Q: What does ML-r²SCAN with HSE06 band edges give for Ti3Pd5 on O-terminated diamond(110) (remark: this method failed a lab check)?
A: The electron barrier height is 3.0 eV.

Task: estimate the ML-DD-RSH-CAM result for Mg on Y's site in YIn3N4 (space group R-3m) (remark: further charges may be stable).
Answer: acceptor ionization energy (1−/0) 0.1 eV